* MnSe (P63/mmc), neutral Se vacancy, Se-rich: ML-r2SCAN+rVV10 formation energy before relaxation 4.0 eV